Machine-learning estimates, not calculations

Within ML-predicted r²SCAN+rVV10, 4H SiC(10-10)/K2S(111) (Fm-3m) is found to have a work of interfacial separation of 0.75 J/m^2.
Fm-3m Ag(110) on Fd-3m LaNi2(110) was studied in ML-predicted r²SCAN+rVV10, where its work of interfacial separation equals 2.3 J/m^2.